SrLaCrRuO6 [R3], at 300 K by ML-DFT-r2SCAN -> lattice thermal conductivity κ$_{pure}$ of isotopically pure material 4 W/m·K
SrRhF5 [P21/c], at 300 K by ML-DFT-r2SCAN -> lattice thermal conductivity κ$_{pure}$ of isotopically pure material 1.6 W/m·K
MnAlSi [Pnma], T = 300 K by ML-DFT-r2SCAN -> lattice thermal conductivity κ$_{pure}$ of isotopically pure material 22 W/m·K
YB3O6 [C2/c], at 300 K by ML-DFT-r2SCAN -> lattice thermal conductivity κ$_{pure}$ of isotopically pure material 6 W/m·K
cerium niobate (CeNbO$_4$) [I4$_1$/amd], temperature: 300 by ML-DFT-r2SCAN -> direction-averaged phonon thermal conductivity of the isotopically pure crystal at 300 K from the Boltzmann transport equation with r2SCAN 5 W/m·K
SrH(OH) [P21/m], temperature: 300 by ML-DFT-r2SCAN -> direction-averaged phonon thermal conductivity of the isotopically pure crystal at 300 K from the Boltzmann transport equation with r2SCAN 3 W/m·K
YAlTlSnTe$_2$ [P6$_3$], T = 300 K by ML-r2SCAN+rVV10 -> lattice thermal conductivity κ$_{pure}$ of isotopically pure material 0.7 W/m·K
SmY$_2$TaO$_7$ [Cmcm], T = 300 K by ML-DFT-r2SCAN -> lattice thermal conductivity κ$_{pure}$ of isotopically pure material 3 W/m·K
B$_6$TeO$_{12}$ [R-3], temperature: 300 by ML-DFT-r2SCAN -> direction-averaged phonon thermal conductivity of the isotopically pure crystal at 300 K from the Boltzmann transport equation with r2SCAN 4 W/m·K
Sr$_2$SeCl$_2$ [P-3m1] by ML-r2SCAN+rVV10 -> direction-averaged phonon thermal conductivity of the isotopically pure crystal at 300 K from the Boltzmann transport equation with r2SCAN 3.2 W/m·K
K$_5$CuO$_2$S [P2$_1$], temperature: 300 by ML-DFT-r2SCAN -> direction-averaged phonon thermal conductivity of the isotopically pure crystal at 300 K from the Boltzmann transport equation with r2SCAN 0.8 W/m·K
Cs2Ca2Pb2Mg3Ge4Se16 [I-42d], temperature: 300 by ML-DFT-r2SCAN -> direction-averaged phonon thermal conductivity of the isotopically pure crystal at 300 K from the Boltzmann transport equation with r2SCAN 0.32 W/m·K
RbAg2As3S7 [R-3m] by ML-DFT-r2SCAN -> direction-averaged phonon thermal conductivity of the isotopically pure crystal at 300 K from the Boltzmann transport equation with r2SCAN 0.5 W/m·K
TlTaBr$_6$ [C2/c] by ML-r2SCAN+rVV10 -> direction-averaged phonon thermal conductivity of the isotopically pure crystal at 300 K from the Boltzmann transport equation with r2SCAN 0.4 W/m·K
Sc$_2$O$_2$Se [P6$_3$/mmc] by ML-r2SCAN+rVV10 -> direction-averaged phonon thermal conductivity of the isotopically pure crystal at 300 K from the Boltzmann transport equation with r2SCAN 15 W/m·K
CoNiPdAuO$_6$ [P2$_1$/c], T = 300 K by ML-DFT-r2SCAN -> lattice thermal conductivity κ$_{pure}$ of isotopically pure material 16 W/m·K